{"formula": "K2O8RbTbV2", "sg": "No. 164", "xc": "ML-r2SCAN", "remark": "4f levels left out", "estimated bandgap [eV]": 3.9}
{"formula": "Al8GeK10S20Zn", "sg": "No. 10", "xc": "ML-r2SCANh", "estimated bandgap [eV]": 3.2}